Surrogate-model predictions for real and hypothetical materials

Cu2Ti3V(PO4)6 [P1] was studied in ML-r2SCANh, where its predicted band gap equals 0.81 eV. NpPSe [P4/m] was studied in ML-r²SCAN, where its predicted band gap equals 0.00 eV. GaSi3C3N [Cm] was studied in ML-r²SCAN, where its predicted band gap equals 2.58 eV. Within ML-r2SCAN+rVV10, K2PbHgBr2F4 [P2_1/c] is found to have a predicted band gap of 2.70 eV. Within ML-r²SCAN, Dy5Si3O12N [Pm] (remark: 4f levels left out) is found to have a predicted band gap of 4.17 eV. Y4Ge2C [I4/mmm] was studied in ML-r²SCAN, where its predicted band gap equals 0.00 eV. Be2BPN4 [P2_1/c] was studied in ML-r2SCAN+rVV10, where its predicted band gap equals 5.57 eV. Within ML-r²SCAN, V20Ga2Ge5P3C10 [R3m] is found to have a predicted band gap of 0.00 eV.